Properties predicted by machine learning for known or invented materials (not simulated directly)

## MgAg2Mn (space group Fm-3m), (210) surface
ML-r2SCAN results
vacuum work function: 3.93 eV

## Co(0001) on HfO2(101) (tetragonal zirconia structure)
ML-r2SCAN+rVV10 with HSE06 band edges results
electron injection barrier: 2.47 eV

## Ac2AlP3 (space group Pnma)
ML-r2SCAN results
κ$_L$ (avg., isotopically pure, 300 K, r2SCAN-BTE): 3.3 W m⁻¹ K⁻¹

## BaMgSiS4 (space group Fdd2)
ML-r2SCAN+rVV10 results
static relative permittivity: 8.6

## orthorhombic O$_{10}$Pb$_6$SrTe(011) slab (space group C222$_1$, orthorhombic), from the bulk band edges
ML-HSE06 results
ionisation energy: 5.81 eV

## orthorhombic CdLa$_2$O$_4$ (space group Pnma, orthorhombic)
ML-r2SCAN+U results
static relative permittivity: 17.2

## a-SiO$_2$/a-HfO$_2$ interface with Tb–V oxide interlayer (cation ratio 75:25)
ML-r2SCAN results
remark: a learned potential made the glass; this method failed a lab check; the HfO2 is largely crystalline
threshold voltage shift: -0.314 V

## orthorhombic MgRh$_2$Sb(101) slab (space group Pnma, orthorhombic)
ML-r2SCAN results
vacuum work function: 3.95 eV